Surrogate-model predictions

Calculations on tetragonal copper zinc germanium selenide (001) on a tetragonal zinc gallium selenide (100) substrate with ML-r2SCAN+rVV10 yield a work of separation W_sep of 0.32 J/m².
With ML-r2SCAN+rVV10, we obtain for cubic YMg(110) on a rhombohedral RbYS2(10-11) substrate (remark: this method failed a lab check: work of separation) a work of separation W_sep of 0.65 J/m².
With ML-r2SCAN+rVV10, we obtain for cubic nickel monoaluminide (110) on a titanium disilicide (021) [Cmcm] substrate a work of separation W_sep of 2.64 J/m².
With ML-r2SCAN+rVV10, we obtain for tetragonal tantalum arsenide (103) on a body-centered tetragonal indium(110) substrate a work of separation W_sep of 1.28 J/m².
With ML-r2SCAN+rVV10, we obtain for Ir(001) on BaF2(111) (fluorite structure) (remark: this method failed a lab check: a work of adhesion's change between two substrates) a work of separation W_sep of 0.69 J/m².
Calculations on tetragonal zinc silicon arsenide (110) on an antifluorite sodium oxide (110) substrate with ML-r2SCAN+rVV10 yield a work of separation W_sep of 1.65 J/m².
Calculations on Fm-3m TaC(100) on Pm-3m YbIn(111) with ML-r2SCAN+rVV10 yield a work of separation W_sep of 1.81 J/m².
With ML-r2SCAN+rVV10, we obtain for calcium(001) on a Sn-terminated strontium stannate (010) substrate (remark: this method failed a lab check: a work of adhesion's change between two substrates) a work of separation W_sep of 3.26 J/m².